Surrogate-model predictions

According to estimated HSE06, the interstitial I atom carrying total charge -1 in Si3N4 (β-phase) has a migration barrier of 0.14 eV.